Learned estimates of DFT results for real and hypothetical materials (not first-principles results)

Calculations on Mg on Li's site in Li4WO5 (P-1) with ML-HSE06 (remark: further charges may be stable) yield a (0/+) defect level above the top of the valence band of 4.08 eV. Calculations on oxygen-site nitrogen (N_O) in Zn2OS (I-42d) with ML-r2SCAN with HSE06 band edges (remark: further charges may be stable) yield a (0/+) defect level above the top of the valence band of 0.43 eV. With ML-r2SCAN with HSE06 band edges, we obtain for barium-site praseodymium (Pr_Ba) in BABF (P-62c) (remark: further charges may be stable; 4f levels left out) a (0/+) defect level above the top of the valence band of 7.08 eV. Calculations on a hydrogen interstitial (H_i) in Zn2SeTe (P-4m2) with ML-HSE06 (remark: further charges may be stable) yield a (0/+) defect level above the top of the valence band of 1.25 eV. With ML-r2SCAN with HSE06 band edges, we obtain for oxygen-site carbon (C_O) in trilithium phosphate (Pmn2_1) (remark: further charges may be stable) a (0/+) defect level above the top of the valence band of 2.58 eV. Calculations on oxygen-site nitrogen (N_O) in zinc(II) oxide (P6_3mc) with ML-r2SCAN with HSE06 band edges (remark: further charges may be stable) yield a (0/+) defect level above the top of the valence band of 0.64 eV. Calculations on Sr on Ag's site in AgBi3O2(PO4)2 (P1) with ML-r2SCAN with HSE06 band edges (remark: further charges may be stable) yield a (0/+) defect level above the top of the valence band of 3.00 eV. With ML-r2SCAN with HSE06 band edges, we obtain for lithium-site vanadium in lithium carbodiimide (I4/mmm) (remark: further charges may be stable) a (0/+) defect level above the top of the valence band of 3.39 eV. With ML-HSE06, we obtain for Zr on Sc's site in ScF3 (Pm-3m) (remark: further charges may be stable) a (0/+) defect level above the top of the valence band of 7.61 eV. With ML-PBE0, we obtain for oxygen-site sulfur (S_O) in Ga15In5Tb9La3O48 (P3m1) (remark: further charges may be stable; 4f levels left out) a (0/+) defect level above the top of the valence band of 1.41 eV. Calculations on an erbium-site vacancy (V_Er) in erbium cobaltite (Pnma) with ML-r2SCAN with HSE06 band edges (remark: further charges may be stable; 4f levels left out) yield a (0/+) defect level above the top of the valence band of 1.13 eV. With ML-HSE06, we obtain for nitrogen-site boron (B_N) in HfSrN2 (P4/nmm) (remark: further charges may be stable) a (0/+) defect level above the top of the valence band of 0.97 eV. With ML-r2SCAN with HSE06 band edges, we obtain for Sc on O's site in CaCu2O4 (I41/a) (remark: further charges may be stable) a (0/+) defect level above the top of the valence band of 1.74 eV. With ML-HSE06, we obtain for In on Mg's site in Ta2Mg3S8 (Pbam) (remark: further charges may be stable) a (0/+) defect level above the top of the valence band of 1.64 eV. Calculations on sulfur-site fluorine (F_S) in NbCsS6 (Cc) with ML-HSE06 (remark: further charges may be stable) yield a (0/+) defect level above the top of the valence band of 0.56 eV. Calculations on zinc-site aluminum (Al_Zn) in Sn2Zn2As3P (C2) with ML-r2SCAN+rVV10 with HSE06 band edges (remark: further charges may be stable) yield a (0/+) defect level above the top of the valence band of 0.96 eV. With ML-r2SCAN with HSE06 band edges, we obtain for a native copper interstitial (Cu_i) in Cu10Ge4O13 (Cm) (remark: further charges may be stable) a (0/+) defect level above the top of the valence band of 1.44 eV. Calculations on O vacancy in Ag2Ta4O11 (R-3c) with ML-HSE06 (remark: further charges may be stable) yield a (0/+) defect level above the top of the valence band of 2.94 eV. Calculations on Al on Ge's site in Ge5Si11 (P1) with ML-r2SCAN with HSE06 band edges (remark: further charges may be stable) yield a (0/+) defect level above the top of the valence band of 0.01 eV. With ML-HSE06, we obtain for oxygen-site chlorine (Cl_O) in TmHO (Pnma) (remark: further charges may be stable; 4f levels left out) a (0/+) defect level above the top of the valence band of 4.19 eV. With ML-HSE06, we obtain for a hydrogen interstitial (H_i) in gallium niobate (C2/m) (remark: further charges may be stable) a (0/+) defect level above the top of the valence band of 4.10 eV. Calculations on sulfur-site fluorine (F_S) in SnAlCuS4 (I-4) with ML-r2SCAN with HSE06 band edges (remark: further charges may be stable) yield a (0/+) defect level above the top of the valence band of 1.02 eV. With ML-r2SCAN+rVV10 with HSE06 band edges, we obtain for a selenium-site vacancy (V_Se) in La4N2Se3 (C2/c) (remark: further charges may be stable) a (0/+) defect level above the top of the valence band of 2.38 eV. With ML-DD-RSH-CAM, we obtain for antisite zirconium on the strontium sublattice (Zr_Sr) in SrZrB2O6 (R-3c) (remark: further charges may be stable) a (0/+) defect level above the top of the valence band of 6.78 eV.